cubic B₂Ti₂O₇ (space group #227) | ML-r²SCAN+U | predicted band gap: 2.37 eV
tetragonal Ni₃PtSi₂ (nickel platinum silicide) (space group #99) | ML-r²SCAN | predicted band gap: 0.00 eV
tetragonal GaCoN₂ (gallium cobalt nitride) (space group #99) | ML-r²SCAN | predicted band gap: 0.00 eV
TiAu3Mg2 (space group P-3m1) | ML-r²SCAN | predicted band gap: 0.00 eV